Machine-learning estimates (not simulated directly).

Crystal  Space group  System  Method  Migration energy ΔEm [eV]
Ir3 Sn1  P6₃/mmc  v_{Ir} migration, path: the easiest  ML-r2SCAN on a learned potential's paths  2.17
GdTaO4  P2/c  Gd migration by the vacancy mechanism, charge: 3, path: the easiest  ML-r2SCAN on a learned potential's paths  2.87
Bi2 N6 Sn3  R3̄m  v_{N} migration, path: the easiest  ML-r2SCAN+rVV10 on a learned potential's paths  1.29
Au1 Cr1 S2  R3m  Cr interstitial migration, ion charge: 2, path: the easiest  ML-r2SCAN+rVV10 on a learned potential's paths  1.20
Ag3 Li1 Se4 Ti1  P4̄3m  Li interstitial migration, ion charge: 2, path: the easiest  ML-r2SCAN+rVV10 on a learned potential's paths  0.31
Gd₂O₃ (gadolinia)  P2₁/c  v_{O} migration, ion charge: -2, path: the easiest  ML-r2SCAN on a learned potential's paths  0.55
stannite Cu₂CdSnTe₄  -  Cu interstitial migration, ion charge: 1, path: the easiest  ML-HSE06 on a learned potential's paths  0.26
Mg3CdS4  P-43m  S migration by the interstitial mechanism, path: the easiest  ML-HSE06 on a learned potential's paths  0.68
Cu5 O4 Rb3  P2₁/c  v_{O} migration, ion charge: -2, path: the easiest  ML-r2SCAN on a learned potential's paths  0.83
ordered In₀.₅Al₀.₅P  P4̄m2  v_{In} migration, ion charge: 3, path: the easiest  ML-r2SCAN on a learned potential's paths  1.62
Zr5N4  I4/m  N migration by the vacancy mechanism, path: the easiest  ML-r2SCAN on a learned potential's paths  3.00
Al8 La3 Rh3 Zn4  P1̄  Zn interstitial migration, path: the easiest  ML-r2SCAN on a learned potential's paths  0.44
As1 Li4 O12 Ta3  R3  Li interstitial migration, ion charge: 1, path: the easiest  ML-r2SCAN on a learned potential's paths  0.67
C₈H₁₆O₄  I4  v_{H} migration, ion charge: 2, path: the easiest  ML-HSE06 on a learned potential's paths  0.44
Li1 Na1 Nb2 O3 Se3  R3c  Li interstitial migration, ion charge: 1, path: the easiest  ML-r2SCAN on a learned potential's paths  0.37
Bi1 Cd2 O6 V1  Pnma  Cd interstitial migration, ion charge: 2, path: the easiest  ML-r2SCAN on a learned potential's paths  0.35
YAlN2  Pmc21  N migration by the interstitial mechanism, path: the easiest  ML-HSE06 on a learned potential's paths  1.33
Al2 Cu2 S1 Se3  C2  Al interstitial migration, ion charge: 2, path: the easiest  ML-HSE06 on a learned potential's paths  0.89
Al1 Sr1  Pm3̄m  Sr interstitial migration, path: the easiest  ML-r2SCAN on a learned potential's paths  0.06
Cs2UO4  I4/mmm  O migration by the vacancy mechanism, charge: -2, path: the easiest  ML-r2SCAN on a learned potential's paths  0.74
Ca2IrPdP2  Pmc21  Ir migration by the vacancy mechanism, path: the easiest  ML-r2SCAN on a learned potential's paths  2.16
Ga2 Ge2 O7  C2/c  v_{Ga} migration, ion charge: 2, path: the easiest  ML-HSE06 on a learned potential's paths  1.44
MgTiO3  R-3  O migration by the vacancy mechanism, charge: -2, path: the easiest  ML-HSE06 on a learned potential's paths  0.90
Cr3NTe  I4/mcm  N migration by the vacancy mechanism, path: the easiest  ML-r2SCAN on a learned potential's paths  1.98
As7 Bi1 Zn8  F4̄3m  v_{Zn} migration, ion charge: 3, path: the easiest  ML-r2SCAN on a learned potential's paths  1.05
Sr₂CuO₃ (distrontium cuprate)  Immm  v_{O} migration, ion charge: -2, path: the easiest  ML-r2SCAN on a learned potential's paths  1.16
CuAlS₂ (copper aluminum disulfide)  I4̄2d  v_{Cu} migration, ion charge: 1, path: the easiest  ML-r2SCAN on a learned potential's paths  0.88
Rb₂Cr₂O₇ (rubidium dichromate)  C2/m  O interstitial migration, ion charge: 2, path: the easiest  ML-r2SCAN on a learned potential's paths  0.78
Gd6 Mg8 O19 Si1  P4₁22  v_{O} migration, ion charge: -2, path: the easiest  ML-HSE06 on a learned potential's paths  0.85
Bi2SeO4  P4/ncc  Se migration by the vacancy mechanism, charge: 2, path: the easiest  ML-HSE06 on a learned potential's paths  1.45
Ca7 O24 Sr1 Ti8  I4mm  v_{Ca} migration, ion charge: 2, path: the easiest  ML-r2SCAN on a learned potential's paths  2.75
BaZrO₃ (barium zirconate)  Pnma  v_{Ba} migration, ion charge: 2, path: the easiest  ML-HSE06 on a learned potential's paths  3.52